At the ML-r2SCAN meta-GGA level, a film of NiTi on HfSiO<sub>4</sub>, with 2 interfacial O atoms per nm² (remark: a learned potential made the glass; this method failed a lab check) shows a metal gate effective work function of 4.13 eV.

According to ML-r2SCAN meta-GGA, a film of NbNi on SiO<sub>2</sub> (remark: a learned potential made the glass; this method failed a lab check) has a metal gate effective work function of 4.13 eV.

According to ML-r2SCAN meta-GGA, CaPb on amorphous SiO2 (remark: a learned potential made the glass; this method failed a lab check) has a metal gate effective work function of 3.11 eV.

According to ML-r2SCAN meta-GGA, a film of TaTi on HfO<sub>2</sub>, with 2 interfacial O atoms per nm² (remark: a learned potential made the glass; this method failed a lab check) has a metal gate effective work function of 3.70 eV.